Estimated by a model fitted to DFT

{"compound": "TiO2", "system": "Sc(i), q = +3, anatase", "method": "ML-r2SCAN", "migration enthalpy [eV]": 1.16}
{"compound": "wurtzite GaN", "system": "Zn_Ga-Cu_i complex", "method": "surrogate HSE06", "binding energy (positive if they attract) (between neutral defects) [eV]": 3.79}
{"compound": "monoclinic hafnium oxide", "space_group": "P2_1/c, no. 14", "system": "diffusion of interstitial vanadium, net charge +5", "method": "estimated DFT-HSE06", "migration barrier [eV]": 2.14}
{"compound": "wurtzite AlN", "system": "interstitial Co next to interstitial Na", "method": "ML-HSE06", "equilibrium binding energy at mid-gap [eV]": -0.34}
{"compound": "SiC", "space_group": "F-43m", "system": "Fe migration by the vacancy mechanism, 3C, on C's site, paired with a vacancy of C, charge -1", "method": "ML-predicted r2SCAN", "kinetic barrier to long-range diffusion [eV]": 4.37}
{"compound": "α-quartz SiO2", "system": "nearest-neighbour configuration of the Re-on-Si substitution and Cu at an interstitial site", "method": "estimated HSE06", "pair binding energy (Re_Si(-1) + Cu_i(-1) → Re_Si–Cu_i(-2)) [eV]": 0.57}
{"compound": "zinc-blende GaAs", "system": "Cu on Ga's site next to interstitial O", "method": "ML-predicted HSE06", "binding energy (positive if they attract) (between neutral defects) [eV]": 0.25}
{"compound": "ceria (CeO2)", "space_group": "Fm-3m", "system": "Hf on Ce's site next to Zn on Ce's site", "method": "surrogate HSE06", "binding energy when E_F lies at mid-gap [eV]": 0.3}